ML estimates (not simulated directly):

Within ML-r2SCAN, AgGaTi4 (P4/mmm) is found to have a plasma frequency of 3.22 eV.
Hf18N11Nb2 (C2) was studied in ML-r2SCAN, where its plasma frequency equals 2.25 eV.
Ir5RuV6 (Cmmm) was studied in ML-r2SCAN, where its plasma frequency equals 4.89 eV.
Within ML-r2SCAN, Ag3BeIn6Te8 (I-42m) is found to have a plasma energy in r2SCAN of 2.08 eV.
La2Sn5Sr5 (Pmmm) was studied in ML-r2SCAN, where its plasma frequency equals 1.86 eV.
Within ML-r2SCAN, Cu3NiSb4Sr2 (P-4m2) is found to have a plasma frequency of 4.12 eV.
Hf2RhPt3In2 (P3m1) was studied in ML-r2SCAN, where its plasma frequency equals 3.93 eV.
Within ML-r2SCAN, ordered Ni3Sn0.4Ge0.6 (P2/m) is found to have a plasma frequency of 2.74 eV.
Within ML-r2SCAN, Sc3PdSi3 (C2/m) is found to have a plasma frequency of 2.40 eV.
Bi4GaSr2 (I4/mmm) was studied in ML-r2SCAN+rVV10, where its plasma frequency equals 6.04 eV.
Pd2S2Te (P21/m) was studied in ML-r2SCAN, where its plasma frequency equals 2.85 eV.
Within ML-r2SCAN+rVV10, La9O9Ru2Y3 (Pm-3m) is found to have a plasma frequency of 3.22 eV.
Ta2Cu2Rh3Au3 (Pmma) was studied in ML-r2SCAN, where its plasma frequency equals 3.26 eV.
Within ML-r2SCAN, Sr4PdZn (C2/c) is found to have a plasma frequency of 2.29 eV.
Within ML-r2SCAN, Ti5AuZn6 (Immm) is found to have a plasma frequency of 2.65 eV.
Within ML-r2SCAN, NiSb2Te (P21/c) is found to have a plasma frequency of 3.36 eV.
C3Sc4Sn3Ta2 (Pmmn) was studied in ML-r2SCAN, where its plasma frequency equals 3.45 eV.
Al5Ga (Cmmm) was studied in ML-r2SCAN, where its plasma frequency equals 9.91 eV.
Within ML-r2SCAN+rVV10, Ba3GaS9Y9 (Imm2) is found to have a plasma frequency of 2.65 eV.
Within ML-r2SCAN, Ta6Nb5 (C2/m) is found to have a plasma frequency of 6.88 eV.
CrSc7 (Fm-3m) was studied in ML-r2SCAN, where its plasma frequency equals 2.32 eV.
Within ML-r2SCAN, As3Pt4SnSr2 (P-4m2) is found to have a plasma frequency of 4.26 eV.
Within ML-r2SCAN, SbMn3P2 (C2/m) is found to have a plasma frequency of 2.20 eV.
Within ML-r2SCAN, Ba2CuPt2Sr2Zn (R3m) is found to have a plasma frequency of 2.74 eV.